crystal & space group & method & density [g/cm³] \\
\hline
Ca2CdZnTe4 & P-42m & ML-r²SCAN+rVV10 & 4.38 \\